{"formula": "BiAlO3", "sg": "Pca2_1", "xc": "ML-r2SCAN and HSE06", "electronic permittivity": 4.68}
{"formula": "NiHf(GaSe3)2", "sg": "R-3", "xc": "ML-HSE06, on the structure from r2SCAN+U", "electronic permittivity": 8.00}
{"formula": "InAl3P4", "sg": "P-43m", "xc": "ML-r2SCAN meta-GGA", "electronic permittivity": 7.89}
{"formula": "Sr3ZrSe5", "sg": "Ama2", "xc": "ML-HSE06 hybrid DFT", "electronic permittivity": 5.94}
{"formula": "PbLu2S4", "sg": "Fd-3m", "xc": "ML-r2SCAN meta-GGA", "electronic permittivity by r2SCAN": 6.26}
{"formula": "Ag2MgSnSe4", "sg": "Pc", "xc": "ML-r2SCAN meta-GGA", "electronic permittivity by r2SCAN": 7.05}
{"formula": "Sc2GeSe5", "sg": "Pmm2", "xc": "ML-HSE06 hybrid DFT", "electronic permittivity": 7.24}
{"formula": "Y2Pa4Po2IrO20", "sg": "C2", "xc": "ML-r2SCAN meta-GGA", "electronic permittivity by r2SCAN": 6.34}
{"formula": "Ba4TiN4", "sg": "P-1", "xc": "ML-r2SCAN meta-GGA", "electronic permittivity by r2SCAN": 6.95}
{"formula": "Rb2WOF6", "sg": "Cm", "xc": "ML-HSE06 hybrid DFT", "electronic permittivity": 2.12}
{"formula": "Ba3VO5", "sg": "P4/ncc", "xc": "ML-r2SCAN and HSE06", "electronic permittivity": 3.70}
{"formula": "BeMnSe2", "sg": "P-4m2", "xc": "ML-r2SCAN+rVV10 and HSE06", "electronic permittivity": 5.63}
{"formula": "Na3Sc2Br9", "sg": "P6_3/mmc", "xc": "ML-r2SCAN+U+rVV10 and HSE06", "electronic permittivity": 3.09}
{"formula": "Li3Tl4In2Mo3F18", "sg": "I-4m2", "xc": "ML-HSE06 hybrid DFT", "electronic permittivity": 3.03}
{"formula": "HgVSi2S6", "sg": "C2/c", "xc": "ML-r2SCAN+U and HSE06", "electronic permittivity": 5.98}
{"formula": "Ag3BS3", "sg": "C2/c", "xc": "ML-HSE06 hybrid DFT", "electronic permittivity": 6.14}